Machine-learning estimates for real and hypothetical materials (not first-principles results)

WTaKO6 in Ima2, No. 46, temperature: 300
functional: ML-DFT-r2SCAN
mean lattice thermal conductivity with one isotope of each element at 300 K by the Boltzmann equation in r2SCAN: 1.69 W/(m K)

SnIn2ZnSb4 in P21/c, No. 14
functional: ML-DFT-r2SCAN
mean lattice thermal conductivity with one isotope of each element at 300 K by the Boltzmann equation in r2SCAN: 8.1 W/(m K)

Sr4GeSb4 in P-43n, No. 218
functional: ML-r2SCAN+rVV10
mean lattice thermal conductivity with one isotope of each element at 300 K by the Boltzmann equation in r2SCAN: 1.51 W/(m K)

Cs5KRb5NaAs4 in C2
functional: ML-r2SCAN+rVV10
mean lattice thermal conductivity with one isotope of each element at 300 K by the Boltzmann equation in r2SCAN: 0.302 W/(m K)

Tl2Ca3K4Se6 in Ibam, No. 72, evaluated at temperature T = 300 K
functional: ML-DFT-r2SCAN
isotopically pure lattice thermal conductivity: 0.69 W/(m K)

Hg3Cd4MgS8 in R-3, No. 148
functional: ML-r2SCAN+rVV10
mean lattice thermal conductivity with one isotope of each element at 300 K by the Boltzmann equation in r2SCAN: 0.91 W/(m K)

Sn3O4 in P21/c
functional: ML-r2SCAN+rVV10
mean lattice thermal conductivity with one isotope of each element at 300 K by the Boltzmann equation in r2SCAN: 9.1 W/(m K)

WTbSrKO6 in F-43m, No. 216, evaluated at temperature T = 300 K
functional: ML-DFT-r2SCAN
isotopically pure lattice thermal conductivity: 2.16 W/(m K)

AgSc7Mg3SrTe15 in P-1, No. 2, temperature: 300
functional: ML-r2SCAN+rVV10
mean lattice thermal conductivity with one isotope of each element at 300 K by the Boltzmann equation in r2SCAN: 0.99 W/(m K)

magnesium silicon arsenide in Pmc21, No. 26, evaluated at temperature T = 300 K
functional: ML-DFT-r2SCAN
isotopically pure lattice thermal conductivity: 20.8 W/(m K)

Y2(CN2)3 in R-3c, temperature: 300
functional: ML-DFT-r2SCAN
mean lattice thermal conductivity with one isotope of each element at 300 K by the Boltzmann equation in r2SCAN: 2.66 W/(m K)

Gd4H8SO in C2/c, No. 15
functional: ML-DFT-r2SCAN
mean lattice thermal conductivity with one isotope of each element at 300 K by the Boltzmann equation in r2SCAN: 7.5 W/(m K)

LiAlSe2 in Pna21
functional: ML-DFT-r2SCAN
mean lattice thermal conductivity with one isotope of each element at 300 K by the Boltzmann equation in r2SCAN: 9.5 W/(m K)

B4Rh2S9 in P63/mcm, No. 193
functional: ML-DFT-r2SCAN
mean lattice thermal conductivity with one isotope of each element at 300 K by the Boltzmann equation in r2SCAN: 20.3 W/(m K)

WBaO3F2 in P21, No. 4, evaluated at temperature T = 300 K
functional: ML-DFT-r2SCAN
isotopically pure lattice thermal conductivity: 1.14 W/(m K)

RhAlZr3MgO10 in P2/c, No. 13, evaluated at temperature T = 300 K
functional: ML-r2SCAN+U
isotopically pure lattice thermal conductivity: 6.1 W/(m K)

RuBa2O4 in Cmmm, No. 65, evaluated at temperature T = 300 K
functional: ML-r2SCAN+U
isotopically pure lattice thermal conductivity: 4.4 W/(m K)

IrBa4O6 in R-3c, No. 167, evaluated at temperature T = 300 K
functional: ML-DFT-r2SCAN
isotopically pure lattice thermal conductivity: 2.62 W/(m K)

cadmium selenide in P63mc, No. 186
functional: ML-r2SCAN+rVV10
mean lattice thermal conductivity with one isotope of each element at 300 K by the Boltzmann equation in r2SCAN: 5.2 W/(m K)

SnBeO2 in I-42d, No. 122, evaluated at temperature T = 300 K
functional: ML-r2SCAN+U
isotopically pure lattice thermal conductivity: 6.4 W/(m K)

Li2CdSnSe3S in Cm, at 300 K
functional: ML-r2SCAN+rVV10
isotopically pure lattice thermal conductivity: 4.4 W/(m K)

CoMgO3 in C2/c, No. 15, evaluated at temperature T = 300 K
functional: ML-r2SCAN+U
isotopically pure lattice thermal conductivity: 23.3 W/(m K)

W2Y3SbO12 in P2, No. 3, evaluated at temperature T = 300 K
functional: ML-DFT-r2SCAN
isotopically pure lattice thermal conductivity: 2.27 W/(m K)

BeY2S4 in I-4, temperature: 300
functional: ML-DFT-r2SCAN
mean lattice thermal conductivity with one isotope of each element at 300 K by the Boltzmann equation in r2SCAN: 2.37 W/(m K)

Zn5Pr7Na7I2O26 in P21/m, No. 11, evaluated at temperature T = 300 K
functional: ML-r2SCAN+rVV10
isotopically pure lattice thermal conductivity: 1.62 W/(m K)

CaMnPb2O6 in C2/c, at 300 K
functional: ML-r2SCAN+U
isotopically pure lattice thermal conductivity: 2.55 W/(m K)

ZrMgB2Te2O12 in P-31c, No. 163, evaluated at temperature T = 300 K
functional: ML-DFT-r2SCAN
isotopically pure lattice thermal conductivity: 8.4 W/(m K)

CaIn2N2 in R-3m
functional: ML-DFT-r2SCAN
mean lattice thermal conductivity with one isotope of each element at 300 K by the Boltzmann equation in r2SCAN: 16.0 W/(m K)

NbRe5Te8 in P1, temperature: 300
functional: ML-r2SCAN+rVV10
mean lattice thermal conductivity with one isotope of each element at 300 K by the Boltzmann equation in r2SCAN: 5.6 W/(m K)

Sr15Ti5Zn5Mo2W3O45 in P-1, at 300 K
functional: ML-DFT-r2SCAN
isotopically pure lattice thermal conductivity: 1.91 W/(m K)

Ti2FeClO8 in Fmm2, No. 42, evaluated at temperature T = 300 K
functional: ML-r2SCAN+U
isotopically pure lattice thermal conductivity: 4.1 W/(m K)

ordered Mg0.5Zn0.5S in Pna21, No. 33
functional: ML-r2SCAN+rVV10
mean lattice thermal conductivity with one isotope of each element at 300 K by the Boltzmann equation in r2SCAN: 13.2 W/(m K)